H₃₇C₃₇N₅ (Cmce, no. 64) was studied in ML-r2SCAN+rVV10, where its hole mass equals 7.8 m_e.
O8 Pt1 Sr2 Zr2 (R3̄m, no. 166) was studied in ML-DFT (r2SCAN), where its hole mass equals 2.62 m_e.
Within ML-DFT (r2SCAN), glassy La0.38Al0.37Zr0.25O1.625 (remark: a learned potential made the glass) is found to have a static dielectric constant of 18.9.
Within ML-r2SCAN+rVV10, C₁₅H₂₃NO₅ (P1, no. 1) is found to have a mean electron effective mass of 9.7 m_e.
TbScCr6Re6Sb8 (Amm2) was studied in ML-hybrid DFT (HSE06) (remark: 4f levels left out), where its predicted band gap equals 0.00 eV.
Within ML-DFT (r2SCAN), the (301) surface of Li3RhZn4 (I4/mmm) is found to have a work function of 3.62 eV.
the Li2 Pd2 Sc1 Zr1(112) surface (P4mm, no. 99) was studied in ML-DFT (r2SCAN), where its surface energy equals 1.16 J/m2.
Within ML-GW (G0W0 from r2SCAN), Be1 Li6 O4 (Cc, no. 9) is found to have a predicted band gap of 8.65 eV.
Within ML-r2SCAN on a learned potential's paths, Se vacancy diffusion in Hf3 Se2 (P6₃/mmc, no. 194) (path: the easiest) is found to have a migration barrier of 2.80 eV.
Within ML-r2SCAN+rVV10, Fe₀.₄₅Ga₀.₃₅As₀.₂ metallic glass (remark: a learned potential made the glass) is found to have a formation energy of 0.02 eV/atom.
Within ML-r2SCAN+rVV10, a cubic AgCl(100)/cubic GaP(110) stack, coincidence cell 2 (remark: this method failed a lab check) is found to have a work of separation of 0.81 J/m².
Within ML-r2SCAN with HSE06 band edges, CaGe on ZnTe(001) (remark: this method failed a lab check) is found to have an electron barrier of 0.60 eV.